Predictions of a model fitted to DFT for possibly hypothetical materials (not simulated directly).

| compound | space group | system | functional | remark | result |
|---|---|---|---|---|---|
| amorphous SiO₂/HfO₂ interface modified by an oxide layer of 75 at.% Pb and 25 at.% Ga on a cation basis | - | - | ML-r2SCAN | a learned potential made the glass; this method failed a lab check; the HfO2 is largely crystalline | threshold-voltage change (ΔV_TH) -0.77 V |
| Ca2RuIn | P3m1 | - | ML-r2SCAN | - | bulk elastic modulus 37 GPa |
| In3AlP4 | P-43m | Sn on In's site | an ML model of the study of a defect (r2SCAN, against HSE06's band edges, with one trapped carrier's self-interaction removed) | further charges may be stable | defect formation enthalpy at mid-gap E_F under the growth conditions most favourable to the defect 0.0 eV |
| BaY₂Co₂Au₂ | P3m1 | - | ML-r2SCAN | - | plasma frequency 2.3 eV |
| Ir2SbTe3 | P-3m1 | - | ML-r2SCAN | - | E_form -0.3 eV/atom |
| amorphous P39Si42Se12S7 | - | - | ML-r2SCAN+rVV10 | a learned potential made the glass | Young's modulus 49 GPa |
| Mg(101̄0)–monolayer arsenene interface | - | - | ML-r2SCAN+rVV10 with HSE06 band edges | this method failed a lab check | Schottky barrier to the conduction band 0.5 eV |
| LaCu₁₁Al | C2/m | - | ML-r2SCAN | - | plasma frequency 4.4 eV |